Surrogate-model predictions

{"formula": "HfO2", "sg": "Pca21", "case": "C on O's site next to In on Hf's site", "xc": "ML-estimated HSE06", "remark": "shallow levels aren't counted", "energy of the 0/-1 transition above the valence band top [eV]": 3.32}